Task: estimate the ML-r²SCAN result for PtCu2Au5 (space group P4/mmm, No. 123).
Answer: formation energy per atom -0.03 eV per atom